ML-DFT (r2SCAN) predicts that BaSc2O(BO3)2 [R32] has an electron effective mass m* of 0.84 m_0. ML-DFT (r2SCAN) gives As [P63/mmc, no. 194] (remark: without LO-TO splitting) a highest phonon wavenumber at q = 0 (without LO–TO splitting) of 265 1/cm. ML-hybrid DFT (HSE06) gives Na7TaO6 [R3, no. 146] a static dielectric constant of 8.8. ML-DFT (r2SCAN) gives Pb2YPaS6 [R3, no. 146] a ΔEf of -1.45 eV atom⁻¹. ML-DFT (r2SCAN) predicts that a Rh3Al electrode on a-HfSiO4 (remark: a learned potential made the glass) has an unrelaxed interfacial separation energy per unit area of 1.18 J m-2. ML-r2SCAN+rVV10 gives an orthorhombic MoGe2(100)/hexagonal C(0001) junction (remark: this method failed a lab check) a work of separation per unit area of 0.37 J m-2. ML-r2SCAN+U predicts that YFe2AlO6 [C2/c, no. 15] has an effective mass of holes of 4.0 m_0. ML-r2SCAN+rVV10 predicts that Bi(0001) deposited on spinel-type ZnAl2O4(001) (remark: this method failed a lab check) has an interface separation energy of 0.36 J m-2. ML-r2SCAN+rVV10 gives Cs2CeAg2S4 [C2/m, no. 12] an effective mass of holes of 1.41 m_0. ML-r2SCAN+rVV10 gives a tetragonal HfO2(001)/tetragonal MoB(001) junction (remark: this method failed a lab check) a work of separation per unit area of 1.95 J m-2. ML-DFT (r2SCAN) gives Y2In3Si2 [C2/m, no. 12] a ΔEf of -0.53 eV atom⁻¹. ML-r2SCAN with HSE06 band edges gives Si on Al's site in AgAlS2 [I-42d] (remark: further charges may be stable) an ε(+/0) − Ev of 2.87 eV.